Estimates, from a fitted model

For each compound: ML-estimated forbidden gap [eV]; ML-estimated hardness [GPa]; ML-estimated high-frequency dielectric constant; ML-estimated bulk modulus K [GPa]
RbSn$_{2}$BiSe$_{6}$: 1.28 1.2 8.2 21.6
Mg2P4SnSi: 2.03 6.5 7.8 71
CuSbSe$_{1.9}$Te$_{0.1}$ [Pnma]: 0.99 1.8 14.9 42.9
CsGe$_{0.4}$Si$_{0.6}$B$_{3}$O$_{7}$ [Pna2$_{1}$]: 6.24 9 2.48 55
Na$_{6}$SiMoS$_{8}$: 2.30 1.6 4.35 27.8
GaGe$_{3}$KSe$_{8}$: 2.27 2.7 6.1 24.3
As$_{0.4}$Ga$_{1.6}$Se$_{0.003}$: 0.79 3.4 16.4 55
C$_{3}$H$_{6}$Bi$_{4}$I$_{5.5}$Cl$_{0.5}$: 1.20 1.3 6.3 15.8
Cs$_{7.2}$Rb$_{0.8}$Ta$_{6}$O$_{19}$: 4.41 4.1 3.29 46.7
Cu0.55Ga0.6Ge0.4S2: 2.46 4.6 6.3 58
Ge$_{0.94}$Ti$_{0.02}$Bi$_{0.045}$As$_{0.005}$Te: 0.63 1.1 36.6 36.2
Lu$_{2}$TaFeAsO$_{5}$: 0.72 8 7.4 146
Ga$_{3}$Te$_{3}$As: 1.00 3.5 10.2 40.7
Ce$_{2}$Nb$_{5}$Fe$_{3}$O$_{20}$: 2.03 7.8 5.4 150
KSmSiS4: 3.44 2.4 4.72 27.6
NaY$_{0.98}$Ga$_{0.02}$Te$_{4}$O$_{10}$: 3.89 3.9 3.97 39.7
Zn$_{2}$SO$_{4}$: 4.75 3.8 2.97 49.0
Al0.85Ga0.15N: 5.46 17 4.28 204
Sm$_{3}$B(ClO)$_{3}$ [P-1]: 4.24 4.7 3.85 73
H6NaO7Tc: 3.75 1.3 2.82 22.9
RbGeTaS$_{5}$: 1.83 2.0 6.1 27.1
S3Ti0.72Zr0.28: 1.20 3.1 8.8 45.9
In$_{2}$AgSbSe$_{6}$: 1.36 1.4 10.5 35.4
Na$_{1.84}$K$_{0.16}$S: 2.78 0.9 3.28 29.6
RbInAs2Se7: 1.77 1.0 6.8 18.2
In0.7Ga1.3O3: 3.80 11 3.71 185
Ni$_{3}$H$_{4}$C$_{8}$Se$_{6}$N$_{8}$: 2.49 2.4 4.21 16.0
Ba$_{2}$YGaTe$_{4.9}$Se$_{0.1}$: 1.09 1.9 7.2 32.5
ZrTi$_{0.94}$Si$_{0.06}$O$_{4}$: 3.61 9 5.3 176
Cs$_{2}$SrC$_{2}$: 2.03 1.7 4.65 18.4
InP$_{0.01}$As$_{0.99}$: 0.39 3.8 12.2 58
CdAg4I6 [P4/mnc]: 2.71 0.48 4.66 17.5